Estimated by a model fitted to DFT

Within surrogate r2SCAN+rVV10, LaSn3(100) [Pm-3m] on top of YB2(10-10) [P6/mmm] is found to have a W_sep of 3.13 J/m^2. Within surrogate r2SCAN+rVV10, PdCoO2(01-12) [R-3m] on top of ZrSi2(021) [Cmcm] is found to have a W_sep of 2.39 J/m^2. Within surrogate r2SCAN+rVV10, MgF2(100) [P4_2/mnm] on top of Hf2N2S(0001) [P-3m1] is found to have a W_sep of 0.8 J/m^2. Within surrogate r2SCAN+rVV10, I4/mmm RbAgO(110) on P63mc CdS(10-10) is found to have a W_sep of 0.45 J/m^2. Within surrogate r2SCAN+rVV10, La2O2Se(0001) [P-3m1] on top of BaCu4S3(010) [Cmcm] is found to have a W_sep of 0.44 J/m^2. Within surrogate r2SCAN+rVV10, ScSe(100) [Fm-3m] on top of LiPb(01-12) [R-3m] is found to have a W_sep of 0.57 J/m^2. P63/mmc Sm(0001) on Ibam Ti6Ge5(011) was studied in surrogate r2SCAN+rVV10, where its W_sep equals 2.63 J/m^2. the Rh(111)/HfSi2(111) interface was studied in surrogate r2SCAN+rVV10 (remark: this method has passed no lab check, and failed one on pairs that react), where its W_sep equals 4.93 J/m^2. WN(10-10) [P-6m2] on top of Sb(0001) [R-3m] was studied in surrogate r2SCAN+rVV10, where its W_sep equals 0.47 J/m^2. Within surrogate r2SCAN+rVV10, AlSb(110) [F-43m] on top of Rb2S(110) [Fm-3m] is found to have a W_sep of 0.57 J/m^2. Within surrogate r2SCAN+rVV10, Ti3AlN(110) [Pm-3m] on top of Cs2SnCl6(110) [Fm-3m] (remark: this method failed a lab check: work of separation) is found to have a W_sep of 1.77 J/m^2. Within surrogate r2SCAN+rVV10, the Ag(111)/corundum-type Ga2O3(0001) interface (remark: this method failed a lab check: a work of adhesion's change between two substrates) is found to have a W_sep of 1 J/m^2. Na2Se(111) [Fm-3m] on top of ZnF2(101) [P4_2/mnm] was studied in surrogate r2SCAN+rVV10, where its W_sep equals 0.5 J/m^2. Within surrogate r2SCAN+rVV10, R-3 NiTiO3(10-11) on P212121 ZnO2H2(001) is found to have a W_sep of 1.32 J/m^2. Fd-3m Ge(100) on P-4m2 AlGaAs2(001) [zincblende (100)] was studied in surrogate r2SCAN+rVV10, where its W_sep equals 1.09 J/m^2. Within surrogate r2SCAN+rVV10, PdCu3(100) [Pm-3m] on top of MgTe2(100) [Pa-3] (remark: this method failed a lab check: work of separation) is found to have a W_sep of 1.42 J/m^2. LaYO3(100) [Pnma] on top of B6P(10-11) [R-3m] was studied in surrogate r2SCAN+rVV10, where its W_sep equals 2.62 J/m^2. Within surrogate r2SCAN+rVV10, Li(110) [Im-3m] on top of TaSi2(0001) [P6_422] is found to have a W_sep of 2.05 J/m^2. Within surrogate r2SCAN+rVV10, PrHg(110) [Pm-3m] on top of SrNb2O6(010) [P2_1/c] (remark: this method failed a lab check: work of separation) is found to have a W_sep of 1.39 J/m^2. Within surrogate r2SCAN+rVV10, BeS(110) [F-43m] on top of Rb2PbCl6(111) [Fm-3m] is found to have a W_sep of 0.21 J/m^2. Fd-3m NdPt2(110) on Pnma NdScO3(100) was studied in surrogate r2SCAN+rVV10 (remark: this method failed a lab check: work of separation), where its W_sep equals 1.82 J/m^2. I41/amd Mo2N(001) on Fm-3m BaSe(100) was studied in surrogate r2SCAN+rVV10 (remark: this method failed a lab check: work of separation), where its W_sep equals 0.84 J/m^2. Within surrogate r2SCAN+rVV10, R-3m SnSb2Te4(0001) on C2/c BiVO4(010) is found to have a W_sep of 0.31 J/m^2. Within surrogate r2SCAN+rVV10, Pnma LaScO3(100) on P21/c XeF4(10-2) is found to have a W_sep of 2.61 J/m^2.